Crystal, Symmetry, Theory, "Estimated smallest direct band-gap energy Eg,dir [eV]"
BaFe2Sb2(AsO4)6, "R-3, no. 148", ML-r2SCAN+U, 3.18
Mg6Bi3As, "P-3m1, no. 164", ML-HSE06, 0.63